Learned estimates of DFT results for known or invented materials.

crystal; space group; case; functional; surface energy σ [J m-2]
V3Th2Ge3; P6_3/mcm, hexagonal; (10-10) surface; ML-r2SCAN; 1.50
V3Ge2PWO13; P-1; (001) surface; ML-r2SCAN+U+rVV10; 0.83